These calculated values have been blurred a little, so none is exact.

For reference, the approximate HSE06 with spin–orbit coupling electron Schottky barrier shift ΔφBn for P for Si in the film (site 1, with 6 Ti and 2 Si as neighbours) at a contact of amorphous Ti0.50Si0.50 on Si, sample 11 is -0.1 eV.
The approximate r2SCAN+rVV10 with HSE06 band edges number for the VBO (bottom layer relative to the top layer) of a vertical WSTe/gallium selenide heterostructure of monolayers (remark: this method failed a lab check: barrier for holes) is -1.5 eV.
[approximate HSE06 hybrid DFT] The interface segregation energy with respect to a bulk-like site in GaAs for As- or P-site Se at the In0.5Ga0.5P-on-GaAs(001) interface (1.56 × 10¹⁴ atoms per square centimeter) is about -0.16 eV.
The approximate r2SCAN meta-GGA value of the energy of vacancy formation for migration of the Ga_Ag–V_Ag pair in fcc Ag is about 0.76 eV.
For the Gibbs energy of GB segregation of yttrium in molybdenum at 550 K, approximate r2SCAN meta-GGA yields -1.33 eV.
Density functional theory with approximate HSE06 hybrid DFT puts the highest saddle-point energy for solute jumps for Mg migration by the vacancy mechanism in BN (F-43m, zinc-blende, on B's site, paired with a vacancy of B, charge -4) (remark: The guest and the vacancy have formal charges of one sign, so they may repel, and be kept together only by the definition) at 0.51 eV.
Estimated complex binding energy for neutral pair from neutral constituents (> 0 is attractive) for N_O–Mg_Al in θ-Al2O3 (C2/m, No. 12) (approximate HSE06 hybrid DFT): about 0.98 eV.
Within approximate HSE06 with spin–orbit coupling, the electron Schottky barrier shift ΔφBn for the antimony impurity occupying silicon site 1 in plane 4, surrounded by 4 Si, at an amorphous Pt0.50Si0.50 contact on silicon (sample 1) comes to -1.29 eV.
The short answer is that the approximate HSE06 hybrid DFT complex binding energy for neutral pair from neutral constituents (> 0 is attractive) for Y_Hf–Sc_Hf in HfZrO4 (Pc, No. 7, long-range-ordered alloy) is 0.02 eV.
What does approximate r2SCAN meta-GGA give for the interface segregation energy with respect to a bulk-like site in GaAs of In in place of Al or Ga at the interface of Al0.25Ga0.75As on GaAs(001) (1.56×10¹⁴ per cm²)? about -0.09 eV.
Method: approximate HSE06 hybrid DFT; property: complex binding energy for (Si_Al–V_Al)[+1] formed from Si_Al[+1] + V_Al[0] (> 0 is attractive); structure: V_Al–Si_Al in 2H-AlN (remark: v_Al can rearrange into a lower defect); value: 0.73 eV.
Property: transition level (+2/0) above Ev; system: C_i–Al_C in cubic diamond (C) (remark: Al_C–C_i(+2) has rearranged away from the named sites); approximate HSE06 hybrid DFT value: about 0.8 eV.
The n-type Schottky barrier obtained with approximate r2SCAN+rVV10 with HSE06 band edges for monoclinic tantalum diantimonide (10-1) on hexagonal molybdenum disulfide (0001) (remark: this method failed a lab check: a barrier's change between two metals on one substrate) is about 1.1 eV.
Using approximate HSE06 hybrid DFT, we find that the complex binding energy for neutral pair from neutral constituents (> 0 is attractive) for Ca_Al–Ca_Al in 2H-AlN is about -0.5 eV.
With exchange and correlation described by approximate r2SCAN+rVV10 with HSE06 band edges, the CBO (top layer relative to the bottom layer) for a vertical platinum diselenide/ZnPS3 heterostructure of monolayers is -0.6 eV.
If approximate r2SCAN meta-GGA is used for Zn migration by the vacancy mechanism in GaAs (F-43m, zinc-blende, on Ga's site, paired with a vacancy of Ga, charge -4) (remark: The guest and the vacancy have formal charges of one sign, so they may repel, and be kept together only by the definition), the resulting Em (3D) is about 2.24 eV.
With approximate HSE06 with spin–orbit coupling, the CBO (second layer relative to the first layer) for the Al0.125Ga0.875As0.375P0.625/aluminum arsenide heterojunction on GaAs(001) is -0.15 eV.
The table lists the approximate r2SCAN+rVV10 work of separation (WoS) for rutile-type iridium oxide (100) on top of orthorhombic Ti9Se2(010) as about 4.87 J/m².
